# Neural-network predictions for possibly hypothetical materials

When tetragonal CaScGa<sub>12</sub>Fe<sub>2</sub> in P4/mmm, no. 123 is calculated with ML-r2SCAN, the small-sphere absorption in water over the 700–1350 nm range is 3.46 μm²/μm³.

When C5H5N9O6 in P-1 is calculated with ML-r²SCAN+rVV10, the m<sub>dh</sub>* is 10.2 m_0.

When orthorhombic CrFe<sub>2</sub>B<sub>12</sub> in Pnnm, no. 58 is calculated with ML-r2SCAN, the cohesive energy with SOC is 5.92 eV/atom.

When orthorhombic CaMg<sub>2</sub>Ni in Cmcm, no. 63 is calculated with ML-r2SCAN, the magnetic moment per atom is 0.001 μB per atom.